Neural-network predictions for known or invented materials

crystal; space group; functional; remark; result
amorphous Sn0.49Si0.28Ge0.23O2; -; ML-r2SCAN+rVV10; a learned potential made the glass; density 4.69 g/cc
triclinic Sr2MnMoO6; No. 1; ML-r2SCAN+U and HSE06; -; electronic dielectric constant 5.50